Wherever a method is named below, the value is a machine-learned estimate of what it would give, not a calculation or measurement. Some random noise has been added.

For a Pd interstitial defect next to an Al-on-Ge substitution in zinc-blende SiGe (an ordered alloy), the binding energy (positive if they attract) (between neutral defects) expected from surrogate DFT-HSE06 is 1.6 eV.
In surrogate DFT-r2SCAN, the separation energy per unit area (after relaxation, impurity kept on the side that minimizes the energy) associated with an interface holding sulfur impurities at 4.6e14 cm⁻² between W (110) and HfN (110) (remark: not checked against measurements) is 1.9 J/m2.
If surrogate DFT-r2SCAN is used for the Ta (110)/tetragonal zirconia-structured HfO2 (101) boundary decorated with 5.9e14 boron atoms per square centimetre (remark: not checked against measurements), the resulting relaxed work of separation (cost per unit area of detaching the film, with the impurity on the more favourable face) is 2.1 J/m2.
Within surrogate DFT-r2SCAN, the relaxed adhesion energy (work per area to split the interface, minimized over which surface keeps the impurity) for Pt3Sn (111)/O-terminated PdCoO2 (0001) with sulfur at a dose of 1.1e15 cm^-2 between film and substrate (remark: not checked against measurements) comes to about 0.10 J/m2.
Using surrogate DFT-HSE06, we find that the binding energy E<sub>b</sub> (energy cost of separating the pair) for neutral defects for the Be-F pair (Be<sub>Si</sub>–F<sub>i</sub>) in zinc-blende Si<sub>0.5</sub>Ge<sub>0.5</sub> (atomically ordered alloy) is 1.3 eV.
We report the surrogate DFT-r2SCAN best-site segregation energy for the RuO2/SiGe (110) interface with an interstitial iron atom (remark: an idealized interface) as -2.3 eV.
